Surrogate-model predictions

ML-estimated r2SCAN+rVV10 gives RuB$_2$(001) grown on RbBr(100) (remark: this method failed a lab check: work of separation) a work of separation (WoS) of 0.75 J/m2. ML-estimated r2SCAN+rVV10 gives I4/mmm In(001) on Pm-3m VTc(110) a work of separation (WoS) of 2.91 J/m2. ML-estimated r2SCAN+rVV10 predicts that Fm-3m Al(100) on P-4m2 InGaAs2(100) [zincblende (110)] (remark: this method failed a lab check: work of separation) has a work of separation (WoS) of 1.11 J/m2. ML-estimated r2SCAN+rVV10 gives the Os(0001)/LiCl(001) interface (remark: this method failed a lab check: a work of adhesion's change between two substrates) an interfacial cleavage energy of 0.44 J/m2.